Machine-learning estimates, not calculations

ML-predicted r2SCAN+rVV10 gives P42/mnm MoO2(100) on Fd-3m ScNi2(111) a work of separation of 3.16 J/m^2.
ML-predicted r2SCAN+rVV10 predicts that Ni (111) deposited on Mo-terminated SrMoO<sub>3</sub> (001) (remark: this method has passed no lab check, and failed one on pairs that react) has a work of separation of 2.48 J/m^2.
ML-predicted r2SCAN+rVV10 gives W (110) deposited on tetragonal zirconia-structured HfO<sub>2</sub> (101) (remark: this method failed a lab check: a work of adhesion's change between two substrates) a work of separation of 1.8 J/m^2.
ML-predicted r2SCAN+rVV10 predicts that Pm-3n Nb3Te(110) on Ia-3 In2O3(110) (remark: this method failed a lab check: work of separation) has a work of separation of 3.59 J/m^2.
ML-predicted r2SCAN+rVV10 predicts that Ni (001) deposited on N-terminated tungsten carbide-structured TaN (10−12) (remark: this method has passed no lab check, and failed one on pairs that react) has a work of separation of 3.1 J/m^2.
ML-predicted r2SCAN+rVV10 gives Pnma Fe3C(010) on Pm-3m AuZn(110) a work of separation of 3.03 J/m^2.
ML-predicted r2SCAN+rVV10 gives pyrite-type PdAs<sub>2</sub> (100) on cubic SrMg (100) a work of separation of 2.38 J/m^2.
ML-predicted r2SCAN+rVV10 predicts that hexagonal Cr<sub>2</sub>AlC (0001) on orthorhombic V<sub>2</sub>C (110) has a work of separation of 5.11 J/m^2.
ML-predicted r2SCAN+rVV10 gives tetragonal Zr<sub>2</sub>Ni (101) on hexagonal NbB<sub>2</sub> (0001) a work of separation of 5.75 J/m^2.
ML-predicted r2SCAN+rVV10 predicts that rhombohedral RbTbSe<sub>2</sub> (10-14) on trigonal SrMg<sub>2</sub>Bi<sub>2</sub> (0001) has a work of separation of 0.67 J/m^2.
ML-predicted r2SCAN+rVV10 gives I4/m Nb4N5(001) on R-3m B(01-12) (remark: this method failed a lab check: work of separation) a work of separation of 2.64 J/m^2.
ML-predicted r2SCAN+rVV10 gives F-43m AlP(110) on Fd-3m ZnAl2O4(110) a work of separation of 1.83 J/m^2.